Approximate values from a learned model for real and hypothetical materials (not calculations):

At the ML-r2SCAN meta-GGA level, monoclinic BaScPd10 in Pm, #6 shows a ρλ of 15.5 ×10⁻¹⁶ Ω m².

At the ML-r2SCAN meta-GGA level, V2Zn2InGaGe2 in Cmmm shows a mean sound velocity v_m of 3.32 km s⁻¹.

According to ML-r2SCAN+U shifted to the HSE06 gap, trigonal Tl3CaNi2F9 in P-3m1, #164 has a long-wavelength index of refraction of 1.79.

At the ML-r2SCAN+rVV10 level, tetragonal Zn2SeS in P-4m2, #115 shows a transverse acoustic velocity of 2.62 km s⁻¹.